compound, functional, remark, form. energy [eV/atom]
amorphous AlGaS (atomic ratio Al:Ga:S = 20:18:62), ML-r2SCAN+D3, a learned potential made the glass, -1.0
amorphous As63Al33Y4 oxide, ML-r2SCAN, a learned potential made the glass, -2.4
"amorphous Si–Al–O–N (25.8 at.% Si, 11.6 at.% Al, 49.4 at.% O and 13.1 at.% N)", ML-r2SCAN, a learned potential made the glass, -2.5
amorphous As55Mg45 oxynitride with 24% N, ML-r2SCAN, a learned potential made the glass, -1.9